Crystal  Space group  System  Theory  Remark  (0/−) level relative to the valence band maximum [eV]
La2O2(SO4) (lanthanum oxysulfate)  C2/c  substitutional fluorine impurity at the oxygen site (F_O)  ML-DD-RSH-CAM  further charges may be stable  7.65
LaBaBS4  P21/m  boron vacancy (V_B)  ML-r²SCAN+rVV10 with HSE06 band edges  further charges may be stable  1.03
AgCaSbTe3  P21/m  substitutional arsenic impurity at the tellurium site (As_Te)  ML-DD-RSH-CAM  further charges may be stable  0.00
Cu2Ga2SeS3  C2  S vacancy  ML-r²SCAN with HSE06 band edges  further charges may be stable  1.54
Mo3WSe2S6  P-6m2  sulfur vacancy (V_S)  ML-r²SCAN+rVV10 with HSE06 band edges  further charges may be stable  0.84
AlGeAsO6  P42nm  substitutional lithium impurity at the aluminum site (Li_Al)  ML-DD-RSH-CAM  further charges may be stable  1.58
potassium thallium scandium sulfide KTlSc2S4  P-6m2  sulfur-on-potassium antisite (S_K)  ML-HSE06 hybrid DFT  further charges may be stable  0.37
WS2 (tungsten disulfide)  R3m  substitutional rhodium impurity at the tungsten site (Rh_W)  ML-r²SCAN+rVV10 with HSE06 band edges  further charges may be stable  0.58
CaTe2O5  P21/c  substitutional antimony impurity at the tellurium site (Sb_Te)  ML-r²SCAN with HSE06 band edges  further charges may be stable  1.67
SnBaSb2S6  C2/m  tin vacancy (V_Sn)  ML-r²SCAN+rVV10 with HSE06 band edges  further charges may be stable  0.85
SeGe2P2  P42mc  substitutional carbon impurity at the phosphorus site (C_P)  ML-HSE06 hybrid DFT  further charges may be stable  0.25
MoEuO4F  P21/c  oxygen-on-fluorine antisite (O_F)  ML-HSE06 hybrid DFT  further charges may be stable  2.24
Ag2GeSiTe2S2  C2  substitutional vanadium impurity at the silicon site  ML-r²SCAN with HSE06 band edges  further charges may be stable  0.62
Cu6GeWS8  F-43m  substitutional antimony impurity at the germanium site (Sb_Ge)  ML-HSE06 hybrid DFT  further charges may be stable  1.51
chalcopyrite SnMgSb2  -  substitutional gallium impurity at the tin site (Ga_Sn)  ML-r²SCAN+rVV10 with HSE06 band edges  further charges may be stable  0.00
SnCdCu2Se2S2  C2  substitutional magnesium impurity at the cadmium site (Mg_Cd)  ML-r²SCAN with HSE06 band edges  further charges may be stable  1.29